Surrogate-model predictions for real and hypothetical materials (not calculations).

With ML-r2SCAN with HSE06 band edges, we obtain for the Al_{Nb} defect in rubidium niobate (RbNbO3) [C2/m] (remark: further charges may be stable) a transition level above valence band (0/-1) of 1.68 eV.
Calculations on the Cs_{S} defect in Ba1 Cs1 S4 Ta1 [P2_1/m] with ML-r2SCAN+rVV10 with HSE06 band edges (remark: further charges may be stable) yield a transition level above valence band (0/-1) of 3.25 eV.
With ML-r2SCAN+rVV10 with HSE06 band edges, we obtain for the Li_{Ca} defect in As1 Ca3 Cl3 [Pm-3m] (remark: further charges may be stable) a transition level above valence band (0/-1) of 0.54 eV.
With ML-r2SCAN with HSE06 band edges, we obtain for S on Zn's site in Zn4SeS3 [P-43m] (remark: further charges may be stable) a transition level above valence band (0/-1) of 1.84 eV.
With ML-r2SCAN with HSE06 band edges, we obtain for the Ti_{Sn} defect in Ba1 O3 Sn2 [C2/c] (remark: further charges may be stable) a transition level above valence band (0/-1) of 1.63 eV.
With ML-r2SCAN with HSE06 band edges, we obtain for the Mg_{In} defect in Al1 In3 O6 [R-3] (remark: further charges may be stable) a transition level above valence band (0/-1) of 1.08 eV.
Calculations on Cu vacancy in Cu2SiSeO2 [Imm2] with ML-DD-RSH-CAM (remark: further charges may be stable) yield a transition level above valence band (0/-1) of 0.40 eV.
Calculations on the Pb_{Bi} defect in mullite-type Bi2Al4O9 with ML-HSE06 (remark: further charges may be stable) yield a transition level above valence band (0/-1) of 1.07 eV.
Calculations on the V_{Cs} defect in Cs1 Cu3 Na2 P2 [R-3m] with ML-HSE06 (remark: further charges may be stable) yield a transition level above valence band (0/-1) of 0.00 eV.
Calculations on the C_{As} defect in iridium triarsenide (IrAs3) [Im-3] with ML-HSE06 (remark: further charges may be stable) yield a transition level above valence band (0/-1) of 0.00 eV.
Calculations on N on Se's site in LaSbCu2O2Se2 [P4mm] with ML-r2SCAN with HSE06 band edges (remark: further charges may be stable) yield a transition level above valence band (0/-1) of 0.19 eV.
Calculations on Cd vacancy in Cd3InAlSe6 [R3] with ML-HSE06 (remark: further charges may be stable) yield a transition level above valence band (0/-1) of 0.89 eV.
Calculations on a vanadium substitutional on Hg in Hg3 Te4 Zn1 [P-43m] with ML-HSE06 (remark: further charges may be stable) yield a transition level above valence band (0/-1) of 0.91 eV.
With ML-r2SCAN with HSE06 band edges, we obtain for Sn vacancy in SnTa2O6 [P4] (remark: further charges may be stable) a transition level above valence band (0/-1) of 0.58 eV.
With ML-r2SCAN with HSE06 band edges, we obtain for the Sc_{Ga} defect in gallium fluoride (GaF3) [Pnma] (remark: further charges may be stable) a transition level above valence band (0/-1) of 7.85 eV.
Calculations on a vanadium substitutional on Si in Cu2 Si1 Te4 Zn1 [I-42m] with ML-r2SCAN+rVV10 with HSE06 band edges (remark: further charges may be stable) yield a transition level above valence band (0/-1) of 0.45 eV.